ML estimates for materials that may not exist (not calculations):

| Crystal | Space group | System | Method | Remark | Result |
|---|---|---|---|---|---|
| film of NbTe₂ on AlGaN₂(0001) | - | - | ML-r²SCAN | - | interface energy 1.33 J/m² |
| In₀.₁₈₇₅Ga₀.₈₁₂₅As₀.₃₇₅P₀.₆₂₅–GaAsSb (18.75% Sb) heterointerface (substrate: GaAs(001)) | - | - | ML-HSE06+SOC | this method failed a lab check | hole barrier from the first layer into the second -0.53 eV |
| film of VGe₂ on InGaAs₂(110) | - | - | ML-r²SCAN | - | interface energy 1.06 J/m² |
| Mg3Ga2Se6 | R3 | at 300 K | ML-r²SCAN+rVV10 | - | isotopically pure lattice thermal conductivity 4.5 W/(m K) |
| SrXeF₈ | P422 | - | ML-HSE06 | - | estimated band gap 4.40 eV |
| KCaMg₂SnBi₃ (001) | P1 | - | ML-r²SCAN | - | ionization potential 2.83 eV |
| MnFe₂ (001) | Cmcm | - | ML-r²SCAN | - | work function 4.50 eV |
| Ag2SnNb3S9 | P-62m | - | ML-r²SCAN | - | shear modulus 21.0 GPa |
| Mg₄In₅Sn₂ | P2/m | - | ML-r²SCAN | - | estimated band gap 0.00 eV |
| Rb2LiSbF6 | R3 | - | ML-r²SCAN | - | estimated band gap 5.14 eV |
| Ba3Sr9Zr4F40 | P21/c | O on F's site | ML-DD-RSH-CAM | further charges may be stable | transition level above valence band (0/-1) 6.32 eV |
| CsBC₂O₆ (102) | I4̄2d | - | ML-r²SCAN | - | surface energy 0.28 J/m² |
| Fr₅AuH₄ (010) | Immm | - | ML-r²SCAN+rVV10 | - | ionization potential 3.27 eV |
| ordered Ga₁.₅Al₀.₅O₃ (010) | P1̄ | - | ML-r²SCAN | - | ionization potential 7.16 eV |
| glassy Ge₀.₂₉Te₀.₄S₀.₃₁ | - | - | ML-r²SCAN+rVV10 | a learned potential made the glass | density 4.35 g/cm³ |
| NdY₂Mg₁₂Ag₂₄ | P3̄m1 | - | ML-r²SCAN | - | resistivity at 300 K 18.9 μΩ cm |
| amorphous Al73Ta23Si4 oxide | - | - | ML-r²SCAN | a learned potential made the glass | formation energy -3.07 eV/atom |
| Sb(011̄2)/single-layer MoSSe (S side down) contact | - | - | ML-r²SCAN+rVV10 with HSE06 band edges | this method failed a lab check | electron barrier 0.24 eV |
| PtAg₂ | C2/m | - | ML-HSE06 | - | estimated band gap 0.00 eV |
| Rb2TaTe3 | Pbcn | - | ML-r²SCAN+rVV10 | - | shear modulus 6.7 GPa |
| Rb₂Ag₂HfTe₄ | P3m1 | - | ML-HSE06 | - | estimated band gap 1.03 eV |
| amorphous Zr52Ni30Si12Nb6 oxide | - | - | ML-r²SCAN | a learned potential made the glass | static dielectric constant 18.1 |
| TiO₂(101) [I4₁/amd]/BiI₃(011̄2) | - | - | ML-r²SCAN+rVV10 | this method failed a lab check | work of separation 0.31 J/m² |
| CaZrO₃–YLuO₃ heterointerface (substrate: SrTiO₃(001)) | - | - | an ML model of a dielectric-dependent hybrid+SOC | this method failed a lab check | electron barrier from the first layer into the second 1.18 eV |